Note: every value here is a machine-learned estimate of the named method's result; none was calculated or measured. Some random noise has been added.

Entry for an extra O atom between lattice sites directly beside the Ti-on-Al substitution in LaAlO3 (R-3c): ML-predicted HSE06 binding energy (drop in energy from two distant neutral defects to one neutral pair) = 3.26 eV.
Evaluating the binding energy (energy released when two neutral defects form a neutral pair) for a single Mo interstitial directly beside H substituting for O in ZnO with ML-predicted HSE06 gives 1.91 eV.
When As occupying one O site as a nearest neighbour of S at an interstitial site in hafnon, HfSiO4 is treated with ML-predicted HSE06, the pair stabilization energy (energy saved by combining two neutral defects into a neutral complex) is 2.78 eV.
Next is a defect pair in α-quartz SiO2 with a single Sc atom replacing Si next to F occupying one O site, where ML-predicted HSE06 puts the pair dissociation energy (energy needed to split the neutral pair into isolated neutral defects) at about 6.59 eV.
For the 1NN complex of Ti on the Ge sublattice with In on the Ge sublattice in quartz-type GeO2, the neutral-pair binding energy expected from ML-predicted HSE06 is about 0.4 eV.
Evaluating the neutral complex binding energy for Sb occupying one O site with an extra Pd atom between lattice sites as its nearest neighbour in SnO2 (P42/mnm) with ML-predicted HSE06 gives 1.90 eV.
Estimated defect-pair binding energy (all species neutral, positive for attraction) for a defect pair in zinc-blende GaP with one vanadium atom in an interstitial position next to interstitial W (ML-predicted HSE06): 1.5 eV.
The entry for a single Li atom replacing C directly beside an interstitial Na atom in C (Fd-3m) records the ML-predicted HSE06 binding energy (neutral pair relative to its separate neutral parts, positive if bound) as 8.1 eV.
The binding energy that ML-predicted HSE06 assigns to the nearest-neighbour pair of interstitial O and one Cl atom in place of a host S atom in bulk 2H-WS2 (remark: all defects neutral) is 0.86 eV.
If ML-predicted HSE06 is used for the nearest-neighbour configuration of one Sc atom in an interstitial position and the Be_La substitutional defect in hexagonal La2O3, the resulting defect-pair binding energy (all species neutral, positive for attraction) is 6.3 eV.
Here the defect-pair binding energy (all species neutral, positive for attraction) for Sb on the P sublattice in the first coordination shell of one Ag atom in place of a host In atom in InP (F-43m) is given by ML-predicted HSE06 as about 0.4 eV.
